Cd on AlGaN2(000-1) | ML-r2SCAN with HSE06 band edges (remark: this method failed a lab check) | Ec − EF at the interface 3.0 eV
niobium disilicide on zinc sulfide (110) | ML-r2SCAN with HSE06 band edges (remark: this method failed a lab check) | Ec − EF at the interface 1.5 eV
europium on c-BN(001) | ML-r2SCAN with HSE06 band edges (remark: this method failed a lab check) | Ec − EF at the interface 3.3 eV
Sc₅Sn₃ on germanium(111) | ML-r2SCAN with HSE06 band edges (remark: this method failed a lab check) | Ec − EF at the interface 0.4 eV
manganese monoboride on 6H-SiC(0001) | ML-r2SCAN with HSE06 band edges (remark: this method failed a lab check) | Ec − EF at the interface 0.8 eV
PtTe on AlGaN2(0001) | ML-r2SCAN with HSE06 band edges (remark: this method failed a lab check) | Ec − EF at the interface 1.3 eV
LaPt5 on ZnTe(001) | ML-r2SCAN with HSE06 band edges (remark: this method failed a lab check) | Ec − EF at the interface 1.3 eV
TaV₂ on InAlAs₂(001) | ML-r2SCAN with HSE06 band edges (remark: this method failed a lab check) | Ec − EF at the interface 0.6 eV